compound; symmetry; theory; remark; predicted bandgap [eV]
Bi2ScAlO6; P21/c, #14; ML-DFT-HSE06; -; 3.77
La3Bi2S; P-3m1; ML-DFT-HSE06; -; 0.00
Li2FeAlO4; Pc, #7; ML-DFT-HSE06; -; 4.58
K2PtNb4O8; R-3m, #166; ML-DFT-HSE06; -; 0.91
BaBe2(AsO4)2; P-3m1, #164; ML-DFT-HSE06; -; 6.01
Cd2BeTe3; Cmc21, #36; ML-evGW0; -; 2.70
Pu3Ti9AlBi3O9; Pmc21, #26; ML-DFT-HSE06; -; 0.00
Tl6Te3Pb2S13; Pnma, #62; ML-DD-RSH-CAM with spin-orbit coupling; -; 1.75
NaBiP4O12; P21/c, #14; ML-DFT-HSE06; -; 6.52
NaNbFe2O6; Pmn21, #31; ML-HSE06+D3; -; 3.29
Nb19Si12O48; P-1, #2; ML-DFT-HSE06; -; 0.87
Hg2Ti3V(SiO4)6; P1, #1; ML-DFT-HSE06; -; 1.88
Zn4In3Sc3Sb2N12; P1; ML-G0W0 with spin-orbit coupling; -; 2.08
SrAgSeBr; R-3m; ML-DD-RSH-CAM with spin-orbit coupling; -; 3.22
V2Sn5AuO8F5; P-4m2, #115; ML-DFT-HSE06; -; 2.19
Sr2ZrSi2O8; C2; ML-DFT-HSE06; -; 6.25
Ta3Co4Cu2Ag3Se12; P-42m, #111; ML-DD-RSH-CAM with spin-orbit coupling; -; 2.32
K2SrPuF8; Pm, #6; ML-DFT-HSE06; -; 3.97
RbKZnPb; Amm2; ML-DFT-HSE06; -; 0.45
CoMnFeTe4; R3m; ML-DFT-HSE06; -; 0.00
LaC2IO6; P1, #1; ML-DFT-HSE06; -; 4.07
nickel monoarsenide; Pnma, #62; ML-DFT-HSE06; -; 0.00
BaTb2MnPdO7; Pc, #7; ML-DFT-HSE06; 4f levels left out; 1.62
BeZn2Cd3Hg4Te10; P-1; ML-G0W0 with spin-orbit coupling; -; 1.06